Formula & Functional & Remark & Result \\
\hline
Hg0.3125Zn0.6875S0.125Se0.875/CdS on Si(001) & ML-HSE06 with spin–orbit coupling & this method failed a lab check & CBO (CdS − Hg$_{0.3125}$Zn$_{0.6875}$S$_{0.125}$Se$_{0.875}$) -0.05 eV \\
AlAs0.0625Sb0.9375/In0.1875Ga0.8125Sb on In0.4375Ga0.5625As(001) & ML-HSE06 with spin–orbit coupling & this method failed a lab check & CBO (In$_{0.1875}$Ga$_{0.8125}$Sb − AlAs$_{0.0625}$Sb$_{0.9375}$) -0.06 eV \\
In$_{x}$Ga$_{1-x}$P (x = 0.3125)/In$_{x}$Ga$_{1-x}$As (x = 0.125) interface (substrate: GaAs(001)) & ML-HSE06 with spin–orbit coupling & this method failed a lab check & CBO (In$_{0.125}$Ga$_{0.875}$As − In$_{0.3125}$Ga$_{0.6875}$P) -0.41 eV \\
InAs$_{1-x}$P$_{x}$ (x = 0.25)/AlAs$_{1-x}$Sb$_{x}$ (x = 0.4375) interface (substrate: InSb(001)) & ML-HSE06 with spin–orbit coupling & this method failed a lab check & CBO (AlAs$_{0.5625}$Sb$_{0.4375}$ − InAs$_{0.75}$P$_{0.25}$) 0.84 eV \\